Surrogate-model predictions for known or invented materials (not calculations).

ML-r2SCAN meta-GGA gives NbPd (P63/mmc) a Pugh's ductility index (B/G) of 3.02. ML-r2SCAN meta-GGA gives tetragonal Al₂GeZn₉ (#141) a Pugh's ductility index (B/G) of 2.95. ML-r2SCAN meta-GGA predicts that cubic AgAuMgZr (#216) has a Pugh's ductility index (B/G) of 2.99. ML-r2SCAN meta-GGA predicts that triclinic AlNa₆P₃ (#2) has a Pugh's ductility index (B/G) of 1.76. ML-r2SCAN meta-GGA predicts that BiCu8 (I4/mmm) has a Pugh's ductility index (B/G) of 3.71. ML-r2SCAN meta-GGA gives CeCo4Si4 (P42/nmc) a Pugh's ductility index (B/G) of 1.79. ML-r2SCAN meta-GGA gives monoclinic Ca₈Ga₂In (#12) a Pugh's ductility index (B/G) of 1.47. ML-r2SCAN meta-GGA predicts that orthorhombic Ag₂GePd₄Si (#38) has a Pugh's ductility index (B/G) of 4.24. ML-r2SCAN meta-GGA gives tetragonal Au₄Fe₃Mn (#123) a Pugh's ductility index (B/G) of 3.47. ML-r2SCAN meta-GGA gives tetragonal GeIr₂SiSr₂ (#99) a Pugh's ductility index (B/G) of 1.27. ML-r2SCAN meta-GGA gives Ti3MoGa4 (Pm) a Pugh's ductility index (B/G) of 1.83. ML-r2SCAN meta-GGA gives orthorhombic Nb₃RhTa₂ (#65) a Pugh's ductility index (B/G) of 2.90. ML-r2SCAN meta-GGA predicts that tetragonal InMnRh₂Ru₂Sn₃ (#139) has a Pugh's ductility index (B/G) of 2.21. ML-r2SCAN+rVV10 gives tetragonal La₂Mn₃S₇Y₂ (#123) a Pugh's ductility index (B/G) of 2.10. ML-r2SCAN meta-GGA gives monoclinic AsNiPdSbZn₂ (#12) a Pugh's ductility index (B/G) of 3.54. ML-r2SCAN meta-GGA predicts that orthorhombic Al₆Co₇Si₇Y₉ (#67) has a Pugh's ductility index (B/G) of 1.43. ML-r2SCAN+U predicts that monoclinic NiO₄Te (#14) has a Pugh's ductility index (B/G) of 1.74. ML-r2SCAN meta-GGA gives HP-LaPdSn a Pugh's ductility index (B/G) of 2.16. ML-r2SCAN+rVV10 predicts that trigonal MnSSe (#164) has a Pugh's ductility index (B/G) of 1.69. ML-r2SCAN meta-GGA gives tetragonal Ca₅Mn₄Th (#123) a Pugh's ductility index (B/G) of 1.49. ML-r2SCAN meta-GGA predicts that tetragonal Ag₄CaY₃ (#123) has a Pugh's ductility index (B/G) of 2.41. ML-r2SCAN meta-GGA predicts that LuB2C (R3c) has a Pugh's ductility index (B/G) of 1.28. ML-r2SCAN meta-GGA gives Ru2Rh2Au (P-3m1) a Pugh's ductility index (B/G) of 2.36. ML-r2SCAN meta-GGA gives monoclinic Au₈Ga₄In₄Ni₃Y (#5) a Pugh's ductility index (B/G) of 3.71. ML-r2SCAN meta-GGA gives monoclinic BiCHf (#12) a Pugh's ductility index (B/G) of 1.90. ML-r2SCAN meta-GGA gives orthorhombic FeHf₃Si₅Ti₃ (#69) a Pugh's ductility index (B/G) of 1.48. ML-r2SCAN meta-GGA predicts that tetragonal AgSi₂ (#141) has a Pugh's ductility index (B/G) of 2.67. ML-r2SCAN meta-GGA gives tetragonal GeRhRuZr (#119) a Pugh's ductility index (B/G) of 2.86. ML-r2SCAN meta-GGA predicts that tetragonal CoIr₂Pt (#99) has a Pugh's ductility index (B/G) of 1.91. ML-r2SCAN meta-GGA gives tetragonal Mg₂NaSc₅ (#139) a Pugh's ductility index (B/G) of 1.76. ML-r2SCAN meta-GGA predicts that tetragonal AgMg₄Te₅ (#123) has a Pugh's ductility index (B/G) of 2.02. ML-r2SCAN meta-GGA predicts that orthorhombic Al₁₂GaRh₃Sn₂ (#64) has a Pugh's ductility index (B/G) of 1.97.